Neural-network predictions for materials that may not exist (not simulated directly).

compound & space group & method & remark & result \\
\hline
trigonal N4O2Ti9 & P-3c1, trigonal & ML-r2SCAN & - & interband ε2 (0.75 eV) 37.5 \\
hexagonal CsHfMnS & P6_3/mmc, hexagonal & ML-r2SCAN & - & reflectance (650 nm) 36.5 % \\
Ca2Pt3Si2 & Pbam & ML-r2SCAN & - & interband ε2 (1 eV) 24.6 \\
Sb2Sn6Se9 & Cmcm & ML-r2SCAN+rVV10 shifted to the HSE06 gap & - & direct absorption at 589 nm 76.4 per μm \\
tetragonal Al2Cu2NiPtSn2 & P-4m2, tetragonal & ML-r2SCAN & - & formation energy with spin-orbit coupling -0.27 eV/atom \\
tetragonal GaLa2Pd4Sb3 & P-4m2, tetragonal & ML-r2SCAN & - & bulk over shear modulus 3.36 \\
triclinic Ag3Mn4 & P-1, triclinic & ML-r2SCAN & - & density 8.00 g/cm³ \\
amorphous In22Ba15Sb4Se59 & - & ML-r2SCAN+rVV10 & a learned potential made the glass & mean bond length 2.751 Å \\